Machine-learning estimates for real and hypothetical materials (not first-principles results):

[ML-PBEsol] orthorhombic HgHfMg in Pnma, orthorhombic, (102)-oriented surface: surface energy = 1.3 J/m²